Learned estimates of DFT results for possibly hypothetical materials:

With ML-r²SCAN, we obtain for Er2InMg6 in Cmcm a formation enthalpy of -0.15 eV atom⁻¹.

With ML-r²SCAN, we obtain for Y2CoIr3P4 in P-4m2 a formation enthalpy of -1.05 eV atom⁻¹.

With ML-r²SCAN, we obtain for NaLiAl2Te4 in I-4 a formation enthalpy of -0.82 eV atom⁻¹.

With ML-r²SCAN, we obtain for GeInPt in Pbcm a formation enthalpy of -0.44 eV atom⁻¹.